Estimated by a model fitted to DFT

ML-r²SCAN+rVV10 predicts that the molybdenum (110) [Im-3m]/HgCdO₂ (11-1) [C2/m] interface (remark: this method failed a lab check: work of separation) has a separation work of 2.93 J m-2.
ML-r²SCAN+rVV10 gives the SrPd₅ (0001) [P6/mmm]/ScPd₃ (111) [Pm-3m] interface a separation work of 3.55 J m-2.
ML-r²SCAN+rVV10 predicts that the platinum (111) [Fm-3m]/Bi₃Se₄ (0001) [R-3m] interface has a separation work of 1.96 J m-2.
ML-r²SCAN+rVV10 predicts that P6/mmm SrPd5(11-21) on Pnma Mg2SiO4(010) (remark: this method failed a lab check: work of separation) has a separation work of 1.47 J m-2.
ML-r²SCAN+rVV10 predicts that the rhenium (10-10) [P6₃/mmc]/SrMg₂As₂ (10-11) [P-3m1] interface (remark: this method failed a lab check: work of separation) has a separation work of 1.71 J m-2.
ML-r²SCAN+rVV10 gives the sodium selenide (111) [Fm-3m]/scandium disilicate (010) [C2/m] interface a separation work of 1.17 J m-2.
ML-r²SCAN+rVV10 predicts that the iron trigallide (001) [P4₂/mnm]/YNiSb (100) [F-43m] interface has a separation work of 2.46 J m-2.
ML-r²SCAN+rVV10 predicts that the ScPt₃ (100) [Pm-3m]/platinum tetrafluoride (010) [Fdd2] interface (remark: this method failed a lab check: work of separation) has a separation work of 4.29 J m-2.